Estimates from a network trained on simulations (not first-principles results)

crystal	symmetry	theory	Debye temperature [K]
cubic Mg$_2$Al$_2$VNi$_5$	F$\bar{4}$3m, cubic	ML-r2SCAN	467
tetragonal LaCoMgGe$_2$	I$\bar{4}$m2, tetragonal	ML-r2SCAN	380
Sr3Nd4O9	Cc	ML-r2SCAN+rVV10	379
hexagonal Nb$_2$SiC	P6$_3$/mmc, hexagonal	ML-r2SCAN	571
tetragonal Zr$_2$TiAu$_4$	I4/mmm, tetragonal	ML-r2SCAN	261
tetragonal Ca$_5$Pt$_4$Ge	P4/mmm, tetragonal	ML-r2SCAN	225
orthorhombic ordered Sr$_{2.5}$Ca$_{0.5}$As$_2$	Immm, orthorhombic	ML-r2SCAN+rVV10	212
Zr3CoRu2	P4/mmm	ML-r2SCAN	393
tetragonal HfZnCo$_3$Cu$_3$Pd$_9$	P4$_2$/nnm, tetragonal	ML-r2SCAN	329
TiCrP2Se4O4	P21/m	ML-r2SCAN+U	245
orthorhombic Y$_2$Co$_3$Mg$_9$	Cmcm, orthorhombic	ML-r2SCAN	353
Sr3FAl	P21/m	ML-r2SCAN	210